Machine-learning estimates, not calculations

Task: estimate the ML-r²SCAN+rVV10 result for NbIr(101)/SrPd$_{2}$(111).
Answer: work of separation 2.58 J/m²

Task: estimate the ML-r²SCAN+rVV10 result for the Pt$_{3}$Sn(111)/ZnF$_{2}$(100) interface (remark: this method has passed no lab check, and failed one on pairs that react).
Answer: work of separation 0.51 J/m²

Q: What does ML-r²SCAN+rVV10 give for Cu$_{3}$Al(100)/NbSe$_{2}$(0001)?
A: The work of separation is 1.3 J/m².

Task: estimate the ML-r²SCAN+rVV10 result for Nb$_{4}$O$_{5}$(100)/AgInO$_{2}$(01$\bar{1}$2) (remark: this method failed a lab check: work of separation).
Answer: work of separation 2.41 J/m²

Q: What does ML-r²SCAN+rVV10 give for Pnma Ni2Si(100) on I-4 Ti3Ge(110)?
A: The work of separation is 4.03 J/m².

Q: What does ML-r²SCAN+rVV10 give for TiSi$_{2}$(001) [Fddd]/MgCl$_{2}$(0001) (remark: this method failed a lab check: work of separation)?
A: The work of separation is 0.3 J/m².

Q: What does ML-r²SCAN+rVV10 give for W$_{5}$Si$_{3}$(110)/Pt$_{2}$Si(112)?
A: The work of separation is 3.54 J/m².

Task: estimate the ML-r²SCAN+rVV10 result for R-3m RbHoSe2(10-14) on F-43m ZnS(110).
Answer: work of separation 0.39 J/m²

Task: estimate the ML-r²SCAN+rVV10 result for Ru$_{2}$Si(001)/NbRh$_{3}$(100).
Answer: work of separation 4.63 J/m²

Q: What does ML-r²SCAN+rVV10 give for Sr(111) on Si-ended CoSi(111) (FeSi structure) (remark: this method has passed no lab check, and failed one on pairs that react)?
A: The work of separation is 2.49 J/m².

Task: estimate the ML-r²SCAN+rVV10 result for Ibam Ti6Ge5(010) on Pm-3m LaAlO3(110) (remark: this method failed a lab check: work of separation).
Answer: work of separation 2.3 J/m²

Task: estimate the ML-r²SCAN+rVV10 result for CoB(110)/TiAl(110).
Answer: work of separation 4.51 J/m²

Q: What does ML-r²SCAN+rVV10 give for Hf$_{2}$Te(001)/LaCuO$_{3}$(01$\bar{1}$2)?
A: The work of separation is 4.84 J/m².

Q: What does ML-r²SCAN+rVV10 give for Cu(111)/AlSb(110) (remark: this method failed a lab check: work of separation)?
A: The work of separation is 1.72 J/m².

Q: What does ML-r²SCAN+rVV10 give for NiMnSb(100)/hexagonal Co(0001)?
A: The work of separation is 3.59 J/m².

Q: What does ML-r²SCAN+rVV10 give for Ti$_{8}$C$_{5}$(0001)/Pt$_{2}$Si$_{3}$(0001)?
A: The work of separation is 4.3 J/m².

Task: estimate the ML-r²SCAN+rVV10 result for AgGaS$_{2}$(101)/tetragonal GeO$_{2}$(100).
Answer: work of separation 0.31 J/m²

Q: What does ML-r²SCAN+rVV10 give for LaNi$_{2}$(100)/monoclinic HfZrO$_{4}$(001) [ferroelectric hafnia (100)] (remark: this method failed a lab check: work of separation)?
A: The work of separation is 2.13 J/m².

Task: estimate the ML-r²SCAN+rVV10 result for CuAu(101)/Ba$_{3}$P$_{4}$(100) (remark: this method failed a lab check: work of separation).
Answer: work of separation 1.41 J/m²

Q: What does ML-r²SCAN+rVV10 give for Na(100)/ZnSnP$_{2}$(110) (remark: this method failed a lab check: work of separation)?
A: The work of separation is 1.29 J/m².

Q: What does ML-r²SCAN+rVV10 give for LiTl(100)/Ti$_{2}$AlC(0001)?
A: The work of separation is 2.66 J/m².

Task: estimate the ML-r²SCAN+rVV10 result for ErMg(100)/Ho$_{2}$O$_{3}$(100) (remark: this method failed a lab check: work of separation).
Answer: work of separation 2.62 J/m²

Task: estimate the ML-r²SCAN+rVV10 result for Pnma NiSi(111) on Fm-3m Ir(100).
Answer: work of separation 5.2 J/m²

Task: estimate the ML-r²SCAN+rVV10 result for PrH$_{2}$(110)/CaGa$_{2}$As$_{2}$(11$\bar{2}$0) (remark: this method failed a lab check: work of separation).
Answer: work of separation 1.24 J/m²

Task: estimate the ML-r²SCAN+rVV10 result for P-31m Ta2N(10-10) on Pm-3m MgPd(110).
Answer: work of separation 2.8 J/m²

Task: estimate the ML-r²SCAN+rVV10 result for TiSb$_{2}$(112)/MgF$_{2}$(101) (remark: this method failed a lab check: work of separation).
Answer: work of separation 0.61 J/m²

Task: estimate the ML-r²SCAN+rVV10 result for Pt$_{2}$Ge(10$\bar{1}$0)/ZrSe$_{3}$(001) (remark: this method failed a lab check: work of separation).
Answer: work of separation 0.94 J/m²

Task: estimate the ML-r²SCAN+rVV10 result for P4/nmm HfSiS(001) on I4/mcm W5Si3(100).
Answer: work of separation 1.31 J/m²

Q: What does ML-r²SCAN+rVV10 give for NiB(110)/InI(001) (remark: this method failed a lab check: work of separation)?
A: The work of separation is 1.16 J/m².

Q: What does ML-r²SCAN+rVV10 give for Xe(111)/hexagonal Si$_{3}$N$_{4}$(10$\bar{1}$0)?
A: The work of separation is 0.23 J/m².

Q: What does ML-r²SCAN+rVV10 give for Be(0001) on V-ended V3Si(001) (A15 structure) (remark: this method has passed no lab check, and failed one on pairs that react)?
A: The work of separation is 3.16 J/m².

Task: estimate the ML-r²SCAN+rVV10 result for Ti$_{2}$InN(0001)/CaCN$_{2}$(11$\bar{2}$0) (remark: this method failed a lab check: work of separation).
Answer: work of separation 1.35 J/m²